interface of In0.3125Ga0.6875As with InAs0.5625P0.4375, coherently strained to (001)-oriented In0.75Al0.25P | ML-HSE06 + spin-orbit coupling (remark: this method failed a lab check) | conduction-band edge of the second layer above that of the first layer -0.04 eV
interface of Si0.1875Ge0.78125Sn0.03125 with Hg0.375Cd0.5625Mg0.0625S0.375Se0.375Te0.25, coherently strained to (110)-oriented Zn0.575Cd0.425Se | ML-HSE06 + spin-orbit coupling (remark: this method failed a lab check) | conduction-band edge of the second layer above that of the first layer -0.25 eV